# Neural-network predictions

Task: estimate the ML-r2SCAN+U result for Ni₄Ta₇VO₂₄ (space group P1).
Answer: E_f -2.67 eV/atom

Q: What does ML-r2SCAN+D4 give for YNHCl (space group R-3m) (remark: without LO-TO splitting)?
A: The highest phonon wavenumber at q = 0 (without LO–TO splitting) is 3136 cm⁻¹.

Q: What does ML-r²SCAN give for ZnGeAsP (space group I2₁2₁2₁)?
A: The electron band mass is 0.252 m_0.

Task: estimate the ML-r2SCAN+rVV10 result for Li5Hf3Se8 (space group P4332).
Answer: E_f -1.53 eV/atom

Task: estimate the ML-r²SCAN result for RbBe₂(AlO₃)F₂ (space group R32).
Answer: hole mass 3.16 m_0

Q: What does ML-r²SCAN give for CoRe on amorphous ZrO2 (remark: a learned potential made the glass; this method failed a lab check)?
A: The effective work function of the metal on the dielectric is 4.38 eV.

Task: estimate the ML-r²SCAN result for a neutral Ag vacancy defect in Ag₂ZnBr₄ (space group Pnma) (Ag-rich).
Answer: E_f 0.89 eV

Task: estimate the ML-HSE06+SOC result for Hg0.5Zn0.5Se/Si0.8125Ge0.1875 on GaAs(001) (remark: this method failed a lab check).
Answer: valence band offset (Hg₀.₅Zn₀.₅Se relative to Si₀.₈₁₂₅Ge₀.₁₈₇₅) -0.29 eV

Task: estimate the ML-r²SCAN result for Li3MnGaPt (space group Pmmm).
Answer: predicted E_gap 0.00 eV

Q: What does ML-r²SCAN give for crystalline Sc on amorphous ZrO2 (remark: a learned potential made the glass)?
A: The work of adhesion Wad for rigid separation is 5.22 J/m2.

Q: What does ML-r²SCAN give for SrMgAu₄Co₂ (space group R-3m)?
A: The shear modulus is 28.7 GPa.

Q: What does ML-r²SCAN give for the Pt host with Li solute at T = 500 K?
A: The free energy of grain boundary segregation is 0.00 eV.